Estimated by a model fitted to DFT

ferroelectric orthorhombic HfO2, B_{Hf}-Ti_{Hf} complex | ML-predicted HSE06 (remark: shallow levels aren't counted) | E(3−/2−) - E_VBM 5.16 eV
monoclinic ZrO2, As_{Zr}-Re_{Zr} complex | ML-HSE06 (remark: shallow levels aren't counted) | E(0/2+) - E_VBM 2.99 eV
SiC in F-43m, Cl migration by the interstitial mechanism, 3C, charge +3 | surrogate r²SCAN | migration barrier 2.6 eV
ZnTe in F-43m, Ge migration by the interstitial mechanism, zinc-blende, charge +4 | estimated HSE06 | migration barrier 1.45 eV
beta-Ga2O3 in C2/m, C on Ga's site next to Sn on Ga's site | estimated HSE06 | E_bind for (C_{Ga}-Sn_{Ga})^{3+} from C_{Ga}^{2+} + Sn_{Ga}^{+} (isolated defects minus complex) -0.52 eV
cubic diamond (C), S_{C}-Li_{i} complex | surrogate HSE06 | E_bind for EF = Ev + Eg/2 (isolated defects minus complex) 0.67 eV
MgO in Fm-3m, Sc on Mg's site next to interstitial Co | ML-HSE06 | E_bind for (Sc_{Mg}-Co_{i})^{3+} from Sc_{Mg}^{+} + Co_{i}^{2+} (isolated defects minus complex) -0.99 eV
bixbyite Sc2O3, migration of the C interstitial, charge state 0 | ML-r²SCAN | migration barrier 2.33 eV
c-BN, Sc on B's site next to Zn on B's site | ML-estimated HSE06 (remark: shallow levels aren't counted) | E(0/+) - E_VBM 0.38 eV
HfZrO4 in Pc, Ag on Zr's site next to Ca on Zr's site, an ordered alloy | surrogate HSE06 (remark: shallow levels aren't counted) | E(3−/2−) - E_VBM 1.53 eV
romarchite (SnO), La_{Sn}-Na_{Sn} complex | surrogate HSE06 (remark: shallow levels aren't counted) | E(2−/0) - E_VBM 0.61 eV
diamond-cubic Ge in Fd-3m, C_{Ge}-Sb_{Ge} complex | estimated HSE06 | E_bind for EF = Ev + Eg/2 (isolated defects minus complex) -0.05 eV
wurtzite AlN in P63mc, B on Al's site next to La on Al's site | estimated HSE06 (remark: shallow levels aren't counted) | E(0/+) - E_VBM 0.93 eV
zinc-blende InP, Hf_{In}-Cr_{i} complex | ML-estimated HSE06 | E_bind for (Hf_{In}-Cr_{i})^{3+} from Hf_{In}^{+} + Cr_{i}^{2+} (isolated defects minus complex) -0.56 eV
tetragonal SrTiO3, migration of the Cl interstitial, charge state +3 | ML-estimated r²SCAN | migration barrier 1.52 eV
zinc-blende ZnSe, migration of the Pd interstitial, charge state +1 | surrogate HSE06 | migration barrier 0.26 eV
zinc-blende GaAs in F-43m, Na_{Ga}-Na_{i} complex | surrogate HSE06 (remark: shallow levels aren't counted) | E(−/0) - E_VBM 0.04 eV
cubic CaF2 in Fm-3m, Ba_{Ca}-F_{i} complex | estimated HSE06 (remark: shallow levels aren't counted) | E_CBM - E(−/0) 7.42 eV
orthorhombic Si2N2O in Cmc2_1, Al_{Si}-Li_{i} complex | surrogate HSE06 | E_bind for (Al_{Si}-Li_{i})^{0} from Al_{Si}^{-} + Li_{i}^{+} (isolated defects minus complex) 1.03 eV
Y2O3 in Ia-3, I migration by the interstitial mechanism, bixbyite, charge -1 | ML-HSE06 | migration barrier 1.53 eV
wurtzite GaN, C_{N}-Y_{Ga} complex | ML-HSE06 | E_bind for neutral pair from neutral constituents (isolated defects minus complex) 0.18 eV
zinc-blende GaP in F-43m, Hf_{Ga}-W_{Ga} complex | surrogate HSE06 (remark: shallow levels aren't counted) | E_CBM - E(0/+) 0.72 eV
beta-Si3N4 in P6_3/m, Cd_{Si}-Li_{i} complex | ML-estimated HSE06 | E_bind for (Cd_{Si}-Li_{i})^{3-} from Cd_{Si}^{2-} + Li_{i}^{-} (isolated defects minus complex) -0.21 eV
tetragonal HfSiO4 in I4_1/amd, Ge_{Si}-Sc_{Hf} complex | ML-estimated HSE06 | E_bind for (Ge_{Si}-Sc_{Hf})^{0} from Ge_{Si}^{0} + Sc_{Hf}^{0} (isolated defects minus complex) 0.21 eV
α-Al2O3, Te_{O}-C_{i} complex | ML-predicted HSE06 (remark: shallow levels aren't counted) | E(2−/−) - E_VBM 5.63 eV
zinc-blende GaSb in F-43m, As on Sb's site next to P on Ga's site | ML-estimated HSE06 | E_bind for (As_{Sb}-P_{Ga})^{0} from As_{Sb}^{0} + P_{Ga}^{0} (isolated defects minus complex) 0.33 eV
wurtzite BeO in P6_3mc, Nb_{Be}-v_{O} complex | ML-HSE06 | E_bind for neutral pair from neutral constituents (isolated defects minus complex) 3.13 eV
A-type La2O3, W_{La}-Zr_{La} complex | ML-estimated HSE06 | E_bind for (W_{La}-Zr_{La})^{-} from W_{La}^{2-} + Zr_{La}^{+} (isolated defects minus complex) 0.61 eV
2H-MoS2 in P63/mmc, interstitial C next to interstitial Cl | ML-estimated HSE06 (remark: shallow levels aren't counted) | E(−/0) - E_VBM 1.19 eV
bulk 2H-WS2, migration of the Ge interstitial, charge state +2 | estimated r²SCAN | migration barrier 1.3 eV
c-Si, Cl_{Si}-Be_{i} complex | estimated HSE06 | E_bind for n-type limit, EF = Ec (isolated defects minus complex) 1.55 eV
alpha-quartz SiO2 in P3221, As on Si's site next to Ga on O's site | ML-estimated HSE06 | E_bind for (As_{Si}-Ga_{O})^{4+} from As_{Si}^{+} + Ga_{O}^{3+} (isolated defects minus complex) -0.58 eV